Approximate values from a learned model for known or invented materials

Calculations on CrNi2Rh (P4/mmm) with ML-r2SCAN meta-GGA yield a mean sound velocity v_m of 3.78 km s⁻¹.
Calculations on MgAu5Al (P4/mmm) with ML-r2SCAN meta-GGA yield a highest plasma frequency ω_p in any direction of 7.85 eV.
With ML-r2SCAN meta-GGA, we obtain for BaPdSiAl5 (Imm2, orthorhombic) a mean sound velocity v_m of 3.83 km s⁻¹.
Calculations on hexagonal BN(0001) deposited on monoclinic TiS3(001) with ML-r2SCAN+rVV10 with HSE06 band edges yield a barrier height for electrons going from TiS3 to BN of 3.65 eV.
Calculations on Be2Al4Tc4Mo2Pd3 (Fm-3m, cubic) with ML-r2SCAN meta-GGA yield an ε_2^inter(3 eV) of 17.8.
With ML-r2SCAN+rVV10, we obtain for trigonal Te(10-10) on tetragonal Sr2ZnN2(110) a d_min (film–substrate) of 2.13 Å.
Calculations on hexagonal Zr3Al3C5(0001) on cubic Rh2P(110), lattice match 3 with ML-r2SCAN+rVV10 yield a Φ(Zr3Al3C5) − Φ(Rh2P) of -1.94 eV.
With ML-r2SCAN+rVV10, we obtain for Na2RhZn (R3m, rhombohedral) a 700–1350 nm absorption cross section per volume of a sphere in water in the small-particle limit of 8.9 μm²/μm³.
Calculations on N on O's site in ScAlO3 (R32) (in the growth that favours it most) with ML-r2SCAN with HSE06 band edges (remark: further charges may be stable) yield an E_form at the VBM (q = +2) of -0.49 eV.
Calculations on Na2RuCl6 (I4/mmm, tetragonal) with ML-r2SCAN+rVV10 yield a conduction-band effective mass parallel to the ab plane of 8.3 m0.
Calculations on Mg2Ni5Ga (Fmmm, orthorhombic) with ML-r2SCAN meta-GGA yield a plasmonic figure of merit −ε′/ε″ at 633 nm of 0.55.
Calculations on a Cl-for-O substitution in Ge(SeO3)2 (Pa-3, cubic) (at the defect's most favorable μ limit) with ML-r2SCAN with HSE06 band edges (remark: further charges may be stable) yield an E_form at the VBM (q = 0) of 2.80 eV.